Estimated by a model fitted to DFT

{"formula": "HfO2", "sg": "Pca21", "case": "substitutional Si on the Hf sublattice paired with a Fe atom at an interstitial site", "xc": "ML-predicted HSE06", "complex binding energy with E_F at the conduction band's bottom [eV]": 0.74}